Rough figures, taken from calculations and perturbed at random

Calculations on the silicon-silicon pair (Si_B–Si_B) in cubic boron arsenide [F-43m] with approximate HSE06 yield a (+1/0) donor level above the valence band of 1.66 eV.

With approximate HSE06, we obtain for hafnium substituting for germanium (Hf_Ge) in alpha-quartz germania a (+1/0) donor level above the valence band of 0.3 eV.

With approximate HSE06, we obtain for C on S's site next to O on S's site in 2H-WS2 [P63/mmc] (remark: C_S–O_S(-1) has its parts in two layers) a (-1/-2) double acceptor level above the valence band of 1.42 eV.

With approximate HSE06, we obtain for the tantalum-vacancy pair (Ta_Zr–v_O) in monoclinic zirconium dioxide a (-1/-3) transition level above the valence band of 5.85 eV.

With approximate HSE06, we obtain for C on N's site next to P on N's site in wurtzite GaN [P63mc] a (0/-1) acceptor level above the valence band of 1.52 eV.

Calculations on the sulfur-vacancy pair (S_N–v_N) in w-aluminum nitride with approximate HSE06 yield a (0/-1) acceptor level above the valence band of 4.93 eV.

Calculations on the yttrium-yttrium pair (Y_Hf–Y_Hf) in HfO₂ (hafnia) [Pca2₁] with approximate HSE06 (remark: the host may rearrange around Y_Hf–Y_Hf(+1)) yield a (+1/0) donor level above the valence band of 0.74 eV.

With approximate HSE06, we obtain for the silicon-vacancy pair (Si_Al–v_O) in theta-aluminum oxide a (+1/0) donor level above the valence band of 5.15 eV.

With approximate HSE06, we obtain for Cu on Ga's site next to In on Ga's site in zinc-blende GaAs [F-43m] a (-1/-2) double acceptor level above the valence band of 0.4 eV.

Calculations on the phosphorus-vacancy pair (P_Te–v_Zn) in ZnTe (zinc telluride) [F-43m] with approximate HSE06 (remark: P_Te–v_Zn can rearrange into a lower defect) yield a (-2/-3) triple acceptor level above the valence band of 1.84 eV.

With approximate HSE06, we obtain for the magnesium-vacancy pair (Mg_Ti–v_O) in rutile titanium dioxide [P4₂/mnm] (remark: sensitive to the host's soft mode) a (0/-1) acceptor level above the valence band of 3.34 eV.

With approximate HSE06, we obtain for Zr on Si's site next to interstitial F in α-quartz SiO2 [P3221] (remark: Zr_Si–F_i can rearrange into a lower defect) a (0/-1) acceptor level above the valence band of 1.87 eV.

With approximate HSE06, we obtain for the carbon-nitrogen pair (Cᵢ–Nᵢ) in diamond cubic silicon (remark: at or just beyond a band edge in HSE06) a (+1/0) donor level above the valence band of 0.57 eV.

Calculations on N on O's site next to a vacancy of Zn in InGaZnO4 [P2/m] (an ordered alloy) with approximate HSE06 (remark: the host may rearrange around N_O–v_Zn(+1); N_O–v_Zn can rearrange into a lower defect) yield a (+1/-2) transition level above the valence band of 2.63 eV.

With approximate HSE06, we obtain for Al on Si's site next to a vacancy of O in HfSiO4 [I41/amd] a (0/-1) acceptor level above the valence band of 4.03 eV.

Calculations on the fluorine-yttrium pair (F_O–Y_La) in A-type lanthana with approximate HSE06 yield a (+1/-1) transition level above the valence band of 4.56 eV.

Calculations on the magnesium-tantalum pair (Mg_Hf–Ta_Hf) in HfZrO₄ (HZO) [Pc] (atomically ordered alloy) with approximate HSE06 (remark: the host may rearrange around Mg_Hf–Ta_Hf(+1)) yield a (+1/0) donor level above the valence band of 0.81 eV.

Calculations on interstitial F next to interstitial F in CaF2 [Fm-3m] with approximate HSE06 yield a (+1/0) donor level above the valence band of 0.99 eV.

With approximate HSE06, we obtain for fluorine substituting for oxygen (F_O) in cubic scandia [Ia-3] a (0/-1) acceptor level above the valence band of 5.27 eV.

With approximate HSE06, we obtain for the calcium-nitrogen pair (Ca_La–N_O) in rhombohedral LAO a (+3/+2) triple donor level above the valence band of 1.38 eV.

With approximate HSE06, we obtain for N on C's site next to P on C's site in C [Fd-3m] a (+1/0) donor level above the valence band of 3.23 eV.

With approximate HSE06, we obtain for Sc on Si's site next to a vacancy of C in 4H-SiC [P63mc] a (-1/-2) double acceptor level above the valence band of 2.82 eV.

With approximate HSE06, we obtain for a missing tin atom (v_Sn) in rutile tin dioxide [P4₂/mnm] (remark: the host may rearrange around v_Sn(-1); v_Sn can rearrange into a lower defect) a (-1/-3) transition level above the valence band of 1.91 eV.

Calculations on the nitrogen-hydrogen pair (N_O–Hᵢ) in cubic yttria with approximate HSE06 (remark: the host may rearrange around N_O–H_i(+5); N_O–H_i(+5) may not be converged) yield a (+5/+4) transition level above the valence band of 0.98 eV.